Ca4ZnCoSi4O14 (P-4)
functional: ML-r²SCAN+U
remark: without LO-TO splitting
highest phonon wavenumber at q = 0 (without LO–TO splitting): 1028 cm^-1

ZnTiTeO6 (Fmm2)
functional: ML-r²SCANh
remark: without LO-TO splitting
highest phonon wavenumber at q = 0 (without LO–TO splitting): 797 cm^-1

CuH10C10P2O2I (C2)
functional: ML-r²SCAN+rVV10
remark: without LO-TO splitting
highest phonon wavenumber at q = 0 (without LO–TO splitting): 3391 cm^-1

Pb3Sn2TiO9 (P3m1)
functional: ML-DFT-r2SCAN
remark: without LO-TO splitting
highest phonon wavenumber at q = 0 (without LO–TO splitting): 765 cm^-1

Pb2HfRuO6 (P4mm)
functional: ML-DFT-HSE06
remark: without LO-TO splitting
highest phonon wavenumber at q = 0 (without LO–TO splitting): 802 cm^-1

double perovskite Sr2BiYO6
functional: ML-DFT-r2SCAN
remark: without LO-TO splitting
highest phonon wavenumber at q = 0 (without LO–TO splitting): 662 cm^-1

NaUN3 (R3c)
functional: ML-r²SCAN+U
remark: without LO-TO splitting
highest phonon wavenumber at q = 0 (without LO–TO splitting): 1038 cm^-1

Sm2(CN2)3 (C2/m)
functional: ML-DFT-r2SCAN
remark: without LO-TO splitting
highest phonon wavenumber at q = 0 (without LO–TO splitting): 2117 cm^-1